ML-r2SCAN with hybrid band edges gives amorphous Al₀.₅Si₀.₅O₀.₃₉N₀.₉₁ deposited on InGaAs₂ (remark: a learned potential made the glass; this method failed a lab check) an electron tunneling barrier of 2.85 eV.
ML-r2SCAN meta-GGA gives Ba6Ni2Ru3TaO18 [P3m1] a predicted band-gap energy of 1.00 eV.
ML-r2SCAN+rVV10 gives silver hafnium fluoride (Ag₅Hf₂F₁₃) [C2/m] a mh* of 13.4 m_e.
ML-r2SCAN+rVV10 predicts that a Ca₃Ti₂O₇(100) [Cmc2₁]/CaSiN₂(001) [I4̄2d] junction (remark: this method failed a lab check) has a work of interfacial separation of 2.03 J/m².